Machine-learning estimates, not calculations

A complex of an interstitial Ni atom and Re at a site normally held by Ga at nearest-neighbour separation in wurtzite GaN (space group P63mc) was studied in ML-predicted HSE06 (remark: shallow levels aren't counted), where its +3/+2 level relative to the VBM equals 0.59 eV.
Within estimated HSE06, the V_O-Li_i pair in monoclinic ZrO2 is found to have a fixed-charge binding energy for v_O(+2) + Li_i(+1) → v_O–Li_i(+3) of -0.11 eV.
As substituting for Ti directly beside a single S atom replacing O in anatase TiO2 was studied in surrogate HSE06, where its reaction energy gain for As_Ti(+1) + S_O(0) → As_Ti–S_O(+1) equals 0.68 eV.
A pair made of vanadium at an interstitial site and a Si substitutional on Ge in argutite (GeO2) was studied in surrogate HSE06, where its Eb (positive if bound) for p-type limit, EF = Ev equals 0.31 eV.
A single Cl interstitial next to the Cl_C substitutional defect in beta-SiC was studied in ML-estimated HSE06, where its binding energy associated with Cl_C(+3) + Cl_i(+1) → Cl_C–Cl_i(+4) equals -1.25 eV.
Within ML-predicted r2SCAN, the +4 state of the interstitial C atom in In2O3 (space group Ia-3) (bixbyite) is found to have a migration barrier of 1.77 eV.
The V_O defect adjacent to Te occupying one O site in low quartz (SiO2) was studied in ML-estimated HSE06, where its energy lowering upon pairing, Te_O(0) + v_O(+2) → Te_O–v_O(+2) equals 1.9 eV.
Within ML-predicted r2SCAN, interstitial Cr carrying total charge +1 in Al2O3 (space group C2/m) (θ-phase) is found to have an activation energy for migration of 0.4 eV.
A complex of a single Ni atom replacing Ce and the O vacancy at nearest-neighbour separation in ceria (CeO2) (space group Fm-3m) was studied in ML-estimated HSE06 (remark: shallow levels aren't counted), where its 0/-1 ionization level above the VBM equals 3 eV.
The Hf_Si-V_Si pair in diamond cubic Si was studied in surrogate HSE06 (remark: shallow levels aren't counted), where its transition level below conduction band (-1/-2) equals 0.19 eV.
The Mo_W-Y_W pair in bulk 2H-WS2 was studied in ML-estimated HSE06, where its stabilization energy of the pair in Mo_W(0) + Y_W(0) → Mo_W–Y_W(0) equals 0.01 eV.
Within ML-predicted HSE06, the N interstitial paired with a single Ga atom replacing Ge at nearest-neighbour distance in diamond-cubic Ge (space group Fd-3m) is found to have a binding energy (positive if they attract) (between neutral defects) of 1.02 eV.
Zr substituting for Hf in the first coordination shell of Re at a site normally held by Hf in m-HfO2 was studied in ML-HSE06 (remark: shallow levels aren't counted), where its 0/-1 transition level relative to the CBM (downward) equals 0.86 eV.
Within ML-predicted HSE06, a complex of one Y atom in place of a host Zn atom and the Ga_Zn substitutional defect at nearest-neighbour separation in wurtzite ZnO is found to have a fixed-charge binding energy for Ga_Zn(+1) + Y_Zn(+1) → Ga_Zn–Y_Zn(+2) of -0.43 eV.
Within ML-predicted HSE06, interstitial chromium beside a C_Si substitution in zinc-blende SiGe (an ordered alloy) (remark: shallow levels aren't counted) is found to have a transition level above valence band (+1/0) of 0.69 eV.
Within ML-HSE06, a complex of Li on the Mg site and a K interstitial in MgO (space group Fm-3m) (remark: shallow levels aren't counted) is found to have a transition level above valence band (+1/0) of 0.16 eV.